Estimates, from a fitted model

Columns: ML-estimated lattice parameter a [Å]; ML-estimated characteristic Debye temperature [K]; ML-estimated energy of formation [eV/atom]; ML-estimated linear expansion coefficient [ppm/K]; ML-estimated atomic volume Ω [Å^3]
hexagonal CaTa₃.₄Nb₀.₆O₁₁ (P6₃22), 6.232, 390, -3.2, 4.9, 12.9
tetragonal NdMn₀.₇Co₁.₃Si₂ (I4/mmm), 3.997, 440, -0.67, 11.0, 15.9
Ni0.9Au0.1 (Fm-3m), 6.67, 390, -0.02, 12.9, 11.5
tetragonal GaRhSeO₆ (P4₂nm), 4.588, 540, -1.2, 7.2, 10.1
K11NaMn4O16 (I-42m), 7.61, 300, -1.9, 25.0, 17.4
cubic Nb₀.₈₀₇₅Cr₀.₀₄₂₅CoSb (F-43m), 6.71, 360, -0.33, 9.3, 17.7
tetragonal Sr₂Ca₃(WO)₂ (I4/mmm), 5.354, 270, -1.2, 14.8, 23
Co0.66MnGa2.34 (Fm-3m), 7.66, 360, -0.23, 16.8, 13.9
CaNiO3 (P63/mmc), 5.184, 450, -1.9, 10.3, 11.0
trigonal Ag₂MnSn₂C₆N₁₂ (P-31m), 6.91, 240, 0.18, 13.9, 15.2
hexagonal RbCr₂TeO₈ (P6₃/mmc), 5.973, 280, -1.8, 16.9, 16.0
rhombohedral La₀.₂Gd₀.₈ (R-3m), 4.354, 160, -0.09, 11.1, 34
tetragonal RbNaSe (P4/nmm), 4.896, 200, -1.3, 32.0, 31
cubic Cu₀.₀₈Ni₀.₉₂ (Fm-3m), 5.639, 460, -0.03, 13.1, 11.0
tetragonal CeYGe (I4/mmm), 4.352, 250, -0.79, 11.7, 27
CsIn9Ni2 (P6/mmm), 8.86, 190, -0.19, 19.6, 25
hexagonal BeCa₃Ga₈O₁₆ (P6₃mc), 7.96, 460, -2.6, 7.9, 12.2
cubic Ga₀.₆₁Ni₀.₃₆₈Pt₀.₀₉₂Co₀.₉₃ (Pm-3m), 3.626, 350, -0.28, 13.3, 12.0
GeAgNi2 (R-3m), 4.769, 270, -0.15, 15.4, 13.0
Ir2PbO6 (P-31m), 5.710, 280, -0.9, 8.3, 13.5
rhombohedral DyFe₃(LaO₃)₄ (R32), 6.62, 430, -3.1, 9.8, 12.9
rhombohedral Sb₂Te₀.₅Se₂.₅ (R-3m), 4.054, 190, -0.22, 16.9, 28
tetragonal SrMg₁.₂Ga₀.₈ (P4/nmm), 6.027, 260, -0.29, 20.6, 29
tetragonal CeCoAsO (P4/nmm), 3.970, 320, -2.0, 13.0, 16.8